Surrogate-model predictions

[ML-predicted HSE06] beta-Si3N4 in P63/m, La on Si's site next to interstitial Li: binding energy (positive if they attract) (Fermi level at the conduction band's bottom) = 0.17 eV
[ML-predicted HSE06] monoclinic HfO₂ in P2₁/c, vacancy on the oxygen sublattice adjacent to an iron interstitial (V_O–Feᵢ): binding energy (positive if they attract) (v_O(-1) + Fe_i(0) → v_O–Fe_i(-1)) = 1.28 eV
[surrogate HSE06] β-SiC, chromium interstitial adjacent to a sodium interstitial (Crᵢ–Naᵢ) (remark: shallow levels aren't counted): transition level above valence band (+2/+1) = 1.51 eV
[ML-estimated HSE06] theta-Al₂O₃ in C2/m, magnesium dopant on an aluminum site adjacent to a selenium dopant on an oxygen site (Mg_Al–Se_O): binding energy (positive if they attract) (Mg_Al(-1) + Se_O(0) → Mg_Al–Se_O(-1)) = 0.09 eV
[ML-predicted HSE06] CaF₂ in Fm3̄m, beryllium interstitial adjacent to a hydrogen interstitial (Beᵢ–Hᵢ) (remark: shallow levels aren't counted): transition level above valence band (+3/+1) = 4.21 eV
[ML-estimated HSE06] alpha-quartz SiO₂ in P3₂21, hafnium dopant on a silicon site adjacent to a sulfur dopant on an oxygen site (Hf_Si–S_O): binding energy (positive if they attract) (Hf_Si(0) + S_O(+1) → Hf_Si–S_O(+1)) = 0.68 eV
[ML-predicted HSE06] HfZrO₄ in Pc, phosphorus dopant on an oxygen site adjacent to a strontium dopant on a hafnium site (P_O–Sr_Hf), an ordered alloy (remark: shallow levels aren't counted): transition level above valence band (-1/-3) = 3.2 eV
[ML-HSE06] hexagonal La₂O₃, carbon dopant on a lanthanum site adjacent to a lithium interstitial (C_La–Liᵢ): binding energy (positive if they attract) (Fermi level at mid-gap) = 0.65 eV